Neural-network predictions for materials that may not exist (not simulated directly).

With ML-DFT-r2SCAN, we obtain for ZrIn2Al [P4mm] a D(E$_F$) of 0.330 per eV per atom.

With ML-DFT-r2SCAN, we obtain for Rh$_7$GeSb$_2$ [I4/mmm] a D(E$_F$) of 0.72 per eV per atom.